Surrogate-model predictions

crystal  symmetry  system  theory  result
2H-WS2  P63/mmc  La_W-Ta_W complex  estimated HSE06  binding energy (positive if they attract) (La_W(-1) + Ta_W(-1) → La_W–Ta_W(-2)) -0.48 eV
o-HfO2  Pca21  single F interstitial and an interstitial Mn atom on neighbouring sites  ML-estimated HSE06  complex binding energy, F_i(0) + Mn_i(+4) → F_i–Mn_i(+4) 0.67 eV
2H-MoS2  -  C on S's site next to Sr on Mo's site  ML-predicted HSE06  binding energy of the neutral pair 1.4 eV
monoclinic ZrO2  -  complex of Ga substituting for O and a single Zr vacancy at nearest-neighbour separation  surrogate HSE06  binding energy, neutral complex from neutral partners 8.05 eV
rhombohedral LaAlO3  -  single Ge atom replacing La with the Si-on-La substitution as its nearest neighbour  ML-HSE06  reaction energy gain for Ge_La(-3) + Si_La(-1) → Ge_La–Si_La(-4) 0.83 eV
diamond-cubic Ge  Fd-3m  Cl_Ge-N_Ge pair  ML-HSE06  complex binding energy, Cl_Ge(+2) + N_Ge(0) → Cl_Ge–N_Ge(+2) 2.75 eV
4H-SiC  -  complex of N replacing a C atom and interstitial Cr  estimated HSE06  binding energy (positive if they attract) (between neutral defects) 1.27 eV
zinc-blende GaAs  F-43m  complex of substitutional Al on the Ga sublattice and N replacing an As atom  surrogate HSE06  neutral complex dissociation energy 0.27 eV
α-quartz SiO2  -  Sn on the Si sublattice adjacent to one Sr atom in place of a host Si atom  ML-estimated HSE06  binding energy (Fermi level at mid-gap) 0.04 eV
anatase TiO2  -  substitutional lutetium on the titanium sublattice paired with a sodium interstitial  ML-HSE06  binding energy (positive if they attract) (Lu_Ti(0) + Na_i(+1) → Lu_Ti–Na_i(+1)) 0.01 eV
silicon  -  F at an interstitial site directly beside an interstitial Cr atom  ML-predicted HSE06  binding energy associated with Cr_i(+1) + F_i(-1) → Cr_i–F_i(0) 1.06 eV
zinc-blende SiGe  -  Ca on Ge's site next to interstitial F, an ordered alloy  surrogate HSE06  Fermi-level-dependent binding energy at the valence band's top 1.34 eV
hafnon (HfSiO4)  -  Ni on Si's site next to Si on Hf's site  surrogate HSE06  binding energy (positive if they attract) (Ni_Si(-2) + Si_Hf(-2) → Ni_Si–Si_Hf(-4)) -0.4 eV
β-Ga2O3  C2/m  single Hf atom replacing Ga paired with an interstitial Cl atom at nearest-neighbour distance  ML-estimated HSE06  neutral-state association energy 1.45 eV
wurtzite AlN  -  Sn on Al's site next to a vacancy of Al  ML-HSE06  neutral complex dissociation energy 3.72 eV
hexagonal La2O3  P-3m1  Hf_La-Se_O complex  ML-estimated HSE06  energy lowering upon pairing, Hf_La(-1) + Se_O(0) → Hf_La–Se_O(-1) 0.88 eV
wurtzite GaN  -  substitutional Ge on the Ga site with Ca on the Ga sublattice as its nearest neighbour  ML-estimated HSE06  binding energy (positive if they attract) (Ca_Ga(0) + Ge_Ga(+1) → Ca_Ga–Ge_Ga(+1)) 0.25 eV
bixbyite Y2O3  -  extra, interstitial Co atom beside Hf replacing an Y atom  ML-HSE06  fixed-charge binding energy for Hf_Y(-1) + Co_i(-1) → Hf_Y–Co_i(-2) 0.27 eV
wurtzite BeO  P63mc  single Fe interstitial and interstitial Cr side by side  surrogate HSE06  fixed-charge binding energy for Cr_i(-2) + Fe_i(0) → Cr_i–Fe_i(-2) 1.38 eV
bixbyite Sc2O3  -  substitutional C on the O sublattice paired with a F atom occupying an O site  surrogate HSE06  defect-pair binding energy for C_O(+6) + F_O(+1) → C_O–F_O(+7) -1.43 eV
HfZrO4  Pc  In_Zr-V_O pair, an ordered alloy  ML-HSE06  defect-pair binding energy for In_Zr(-1) + v_O(0) → In_Zr–v_O(-1) 0.98 eV
diamond  -  nearest-neighbour configuration of a single C interstitial and one Si atom in place of a host C atom  ML-predicted HSE06  binding energy (positive if they attract) (Si_C(0) + C_i(-1) → Si_C–C_i(-1)) 2.11 eV
cubic In2O3  -  nearest-neighbor pair of zinc replacing an indium atom and calcium at an indium site  ML-estimated HSE06  neutral-state association energy 1.09 eV
crystalline InGaZnO4, with Ga and Zn ordered in rows  -  H interstitial beside Na at a Ga site  surrogate HSE06  charge-conserving binding energy for Na_Ga(-2) + H_i(+1) → Na_Ga–H_i(-1) 1.34 eV